Crystal & Symmetry & Method & Electron effective mass [electron masses] \\
\hline
Rb2LiRhCl6 & P-3m1 & ML-r2SCAN+rVV10 & 1.67 \\
Zn$_{2}$Cu$_{11}$O$_{13}$ & Immm, #71 & ML-r2SCAN+U & 2.63 \\
RbBe$_{2}$F$_{5}$ & C2/c, #15 & ML-r²SCAN & 0.62 \\
Cd$_{2}$Ni$_{2}$Ge$_{7}$Pd$_{3}$O$_{24}$ & C2/c, #15 & ML-r²SCAN & 2.30 \\
Sc$_{2}$Ge$_{2}$O$_{7}$ & P2$_{1}$/c, #14 & ML-r2SCAN+rVV10 & 0.76 \\
LiN$_{3}$·H$_{2}$O & P6$_{3}$/mcm, #193 & ML-r²SCAN & 1.52 \\
RbAgAu$_{2}$S$_{2}$ & C2/m, #12 & ML-r2SCAN+rVV10 & 0.39 \\
Cs$_{2}$LiMoBr$_{6}$ & Fm$\bar{3}$m, #225 & ML-r2SCAN+U+rVV10 & 0.94 \\
PbCuAsO$_{4}$ & P$\bar{1}$, #2 & ML-r²SCAN & 0.83 \\
RbTlPb$_{2}$I$_{6}$ & R3, #146 & ML-r2SCAN+rVV10 & 0.63 \\
Tl$_{3}$YSe$_{3}$ & P2$_{1}$/m, #11 & ML-r2SCAN+rVV10 & 0.43 \\
TaNb$_{3}$O$_{10}$ & Cmce, #64 & ML-r2SCAN+rVV10, without spin-orbit coupling, over all directions & 0.83 \\
NpAs$_{2}$S$_{8}$ & P$\bar{4}$n2, #118 & ML-r2SCAN+rVV10 & 12.2 \\
SrHf(TaO$_{4}$)$_{2}$ & Pmm2, #25 & ML-r²SCAN & 1.00 \\
Rb$_{8}$PdPt$_{3}$I$_{8}$F$_{16}$ & I4/mmm, #139 & ML-r²SCAN & 0.85 \\
Hg$_{2}$As$_{3}$Cl & C2/c, #15 & ML-r2SCAN+rVV10 & 0.30 \\
RbAg2Be2Cl7 & I4/mmm & ML-r2SCAN+rVV10 & 0.48 \\
NaH$_{4}$Cl$_{5}$ & I4$_{1}$/a, #88 & ML-r²SCAN & 0.51 \\
AgAu(CN)$_{4}$ & P2/c, #13 & ML-r²SCAN & 1.78 \\
BaAsF$_{5}$ & Pbcm, #57 & ML-r²SCAN & 1.36 \\
Cu$_{3}$Mg(OH)$_{6}$Cl$_{2}$ & R$\bar{3}$m, #166 & ML-r2SCAN+U & 16.5 \\
Ac3O4I & P4/mmm & ML-r²SCAN & 0.40 \\
UCl3·6H2O & P2/c & ML-r2SCAN+rVV10 & 0.52 \\
Ti$_{4}$PO$_{8}$ & P1, #1 & ML-r2SCAN+U & 6.0 \\